These notes report only estimates from a machine-learned model of what the named methods would give, not calculations or measurements. Some random noise has been added.

Property: best-site segregation energy; system: S on a host lattice site where Er3Si5 meets Si(110) (remark: an idealized interface); surrogate r2SCAN value: about -4.4 eV.
Within surrogate r2SCAN, the segregation energy (minimum dopant energy over interface sites minus its energy within the semiconductor) for substitutional Se where Yb meets Ge(110) (remark: an idealized interface) comes to -4.5 eV.
Within the surrogate r2SCAN+rVV10 approximation, the relaxed work of adhesion for the Nb(110)/Ti-ended Mn5Si3-type Ti5Si3(0001) interface after the addition of S at a dose of 1.4e15 cm^-2 (remark: this method has passed no lab check, and failed one on pairs that react) takes the value 3.3 J/m2.
When a layer of Cd(0001) on a substrate of B-ended aluminium diboride-type HfB2(0001) with 3.9 Cl atoms per square nanometre sandwiched between them (remark: not checked against measurements) is treated with surrogate r2SCAN, the relaxed adhesion energy (work per area to split the interface, minimized over which surface keeps the impurity) is about 0.9 J/m2.
Estimated pair binding energy (energy of the isolated neutral defects minus that of the neutral pair) for Be on the Ge sublattice with substitutional C as its nearest neighbour in Ge (Fd-3m) (surrogate HSE06): 0.27 eV.
Modelling Ta2B(101) (CuAl2 structure) coated with Ag(001), with 1.4e15 atoms/cm² of Cl at the boundary (remark: this method has passed no lab check, and failed one on pairs that react) with surrogate r2SCAN+rVV10, one finds that the work of separation (relaxed, with the impurity staying on whichever surface gives the lower energy) is about 1.39 J/m2.
